These calculated values have been blurred a little, so none is exact.

For the fluorine-vacancy pair (F_O–Vac_O) in ferroelectric orthorhombic HfO2, the approximate r²SCAN acceptor ionization energy (−/0) is about 4.54 eV.
The value we adopt for the approximate r²SCAN interfacial segregation energy relative to bulk GaN of a substitutional Sn impurity (Al or Ga site) at the AlN/GaN(0001) interface (0.71×10¹⁴ cm⁻²) is about 0.25 eV.
With approximate r²SCAN+rVV10 with HSE06 band edges, the conduction band offset ΔE_c (positive if lower in the substrate) for Fm-3m PbS(100) on C2/m Lu2Si2O7(110) is about -2.9 eV.
Evaluating the ΔE_seg (bulk Ge → interface) for Te in place of Ge at the interface of GaAs on Ge(001) (0.78×10¹⁴ per cm²) with approximate r²SCAN gives about -0.24 eV.
The approximate HSE06 number for the interfacial segregation energy relative to bulk Si0.75Ge0.25 of C in place of Ge or Si at the interface of Si0.75Ge0.25 on Si(110) (1.19×10¹⁴ per cm²) (remark: the alloy is an ordered stand-in) is about -0.07 eV.
In approximate r²SCAN, the metastable (5+/6+) charge transition level above the VBM associated with C on O's site next to Mo on In's site in bixbyite In2O3 (Ia-3) (remark: C_O–Mo_In(+6) has rearranged away from the named sites; C_O–Mo_In(+6) may not be converged; the host may rearrange around C_O–Mo_In(+6); a level of C_O–Mo_In may be missing) is 0.64 eV.
Here the interfacial segregation energy relative to bulk Al0.5Ga0.5As for Sn in place of Al or Ga at the interface of Al0.5Ga0.5As on GaAs(001) (0.78×10¹⁴ per cm²) is given by approximate r²SCAN as about 0.0 eV.
For the Ga-for-Si substitution in layer 2 of wide a-Ti0.50(Si,Ge)0.50/Si0.5Ge0.5 interface sample 6 (site 3, NN: 2 Ge + 2 Si), the approximate HSE06 (VASP, unrelaxed) ΔE_seg (bulk reference) is -0.48 eV.
Method: approximate HSE06; property: three-dimensional migration energy; structure: migration of the chlorine interstitial in diamond-cubic C (q = -1) (remark: The program warned of excitonic_instability at the lowest form or on the highest hop, so an electronic state may not be the lowest; At the highest saddle the closed shell isn't the lowest electronic state; If the spin changes on the way, to 2 unpaired electrons, the barrier in r2SCAN could be as low as 2.56 eV; If the spin changes on the way, to 2 unpaired electrons, the barrier in HSE06 could be as low as 2.89 eV); value: about 3.05 eV.
The grain boundary segregation energy per defect that approximate r²SCAN assigns to a Σ5 twist (100) grain boundary in Cu with S in hole 3 and C for its roomy atom and its tight atom taken out is about -0.5 eV.
At the approximate r²SCAN (Ansatz, on VASP's structure) level, the change in electron Schottky barrier height for arsenic replacing silicon at site 1 (surrounded by 3 Ge and 1 Si) in atomic layer 1 of sample 15 of an amorphous Ti0.50(Si,Ge)0.50 contact on Si0.5Ge0.5 is -0.43 eV.
The value we adopt for the approximate r²SCAN partition energy in In0.25Ga0.75As relative to GaAs of N in place of As at the interface of In0.25Ga0.75As on GaAs(001) (1.56×10¹⁴ per cm²) is about -0.21 eV.
The short answer is that the approximate r²SCAN+rVV10 with HSE06 band edges conduction band offset ΔE_c (positive if lower in the bottom layer) for GeI2 on PdS2 is about 0.14 eV.
At the approximate r²SCAN level, the binding energy E_b (> 0 is attractive) for (B_C-H_i)^{+} formed from B_C^{0} + H_i^{+} for the boron-hydrogen pair (B_C–H_i) in 3C-CSi (F-43m) is 0.80 eV.
Result for the cadmium-germanium pair (Cd_Ga–Ge_Ga) in GaN, approximate HSE06 level, binding energy E_b (> 0 is attractive) for (Cd_Ga-Ge_Ga)^{0} formed from Cd_Ga^{-} + Ge_Ga^{+}: 0.1 eV.
Evaluating the Q_d for the manganese–vacancy pair moving on the gold sublattice in Au with approximate r²SCAN gives about 1.02 eV.
This section concerns substitutional C on the As site at the Al0.25Ga0.75As/GaAs(001) interface (0.78×10¹⁴ cm⁻²), whose interfacial segregation energy relative to bulk GaAs in approximate r²SCAN is -0.13 eV.
Evaluating the work of separation with slabs frozen at the interface geometry for a-ZrO2 with a crystalline Hf3Lu metal gate, with 2 interfacial O atoms per nm² (remark: a learned potential made the glass) with approximate r²SCAN gives about 4.7 J m⁻².
